Machine-learning estimates, not calculations

[ML-predicted r²SCAN+rVV10] YPt2(100) [Fd-3m] grown on bismuth telluride (0001) [R-3m] (remark: this method failed a lab check: work of separation): work of separation = 1.68 J/m²